Estimates, from a fitted model

For each compound: ML-estimated band-gap energy [eV]; ML-estimated bulk modulus K [GPa]; ML-estimated formation enthalpy [eV/atom]
Pb3SrO4 2.6 38.5 -1.62
Ba0.94Mg0.06Li2GeSe4 2.5 35.2 -1.30
BiGaS9Tb4 (Aea2, No. 41) 2.1 68 -1.74
Zn0.94Mn0.06Ga2Se4 2.4 47.0 -0.79
NbRb7P4 1.5 18.5 -0.56
Sc0.6CrFe2.4O6 1.6 204 -2.20
ScTlSe1.98S0.02 0.9 46.8 -1.37
KInSi2O6 5.3 86 -2.74
GdKSe2 3.1 38.0 -1.98
Na0.18Cu1.62S 1.3 73 -0.36
S0.99O0.01 2.8 9.1 -0.02
PdSnS4 1.3 40.2 -0.39
K6Ta0.4Nb3.6S25 2.0 19.3 -0.91
Rb2ZnGe3Se8 2.3 20.1 -0.72
Ba3Sc3.6B0.4O9 5.3 126 -3.62
CuAlTe1.97Se0.03 2.2 54 -0.47
HfNiPb 0.33 123 -0.47
SnGaC2N2Cl5 4.1 8.8 -0.53
Ba2Cu3Se6O18 2.7 34.2 -1.34
In2FeSe2.3S1.7 1.2 38.1 -0.64
Ca2Sb2S3O2 2.2 40.9 -1.70
C0.92S0.08 2.4 69 0.10
Mg0.1Ni0.9O 3.9 190 -1.42
Cu1.91Co0.01O0.78Br0.3 2.2 83 -0.53
Al0.2In3.8Cu2Te7 1.0 33.9 -0.36
Cs2Li0.95Na0.05YCl6 7.5 21.9 -2.50
NaNd2O6Ta 4.5 108 -3.33
FeCs2S2 1.9 20.8 -1.16
Lu(SmS2)3 2.0 81 -2.34
Sr2AsO3N 3.6 77 -2.21
FeNiW3O8 1.2 177 -1.83
InNd3Cs4Te2S6 2.6 31.8 -1.74